Machine-learning estimates, not calculations

{"compound": "Pm-3m TiTc(110) on Fm-3m ScB12(110)", "method": "ML-r2SCAN+rVV10", "work of separation [J/m²]": 5.5}
{"compound": "R-3m Pt3Te4(0001) on P21/m Zn3Mo2O9(001)", "method": "ML-r2SCAN+rVV10", "remark": "this method failed a lab check: work of separation", "work of separation [J/m²]": 0.3}